Compound, Theory, Remark, Conduction-band offset ΔE_c (insulator relative to the semiconductor) [eV]
Hf0.8Au0.2O1.9 gate dielectric on 1L WS2, ML-r²SCAN with hybrid band edges, a learned potential made the glass; this method failed a lab check, 1.3